Estimates, from a fitted model

Cs₂HgGeBr₆ / ML-estimated band gap / 2.72 eV

Product: MgN2O6
ML-estimated band-gap energy: 5.76 electronvolts

I4₁/a MnH₄NO₄ is associated with an ML-estimated c lattice parameter of 5.95 Å.

ML-estimated dielectric constant of Ge2GaAgO6 is 11.2 at RT.